Compound  Space group  Method  Bulk modulus [GPa]
Li2TiSi2GeO9  Ama2  ML-r²SCAN  94
ordered TiHfGe₀.₅Si₀.₅  P3, No. 143  ML-r²SCAN  142
Cs₃Bi₂F₉  P1̄, No. 2  ML-r²SCAN  21
KNaCaUF₈  Pnma, No. 62  ML-r2SCAN+U  59